Estimated by a model fitted to DFT

crystal  method  remark  ideal work of separation [J/m2]
TiTe2(0001)/Ta5Si3(211) interface  estimated r²SCAN+rVV10  -  1.4
Ar(110)/CaCl2(110) interface  estimated r²SCAN+rVV10  -  0.12
Ag(100)/KLuS2(10-14) interface  estimated r²SCAN+rVV10  this method failed a lab check: work of separation  0.65
NiF2(100)/LaGaO3(100) interface  estimated r²SCAN+rVV10  -  1.8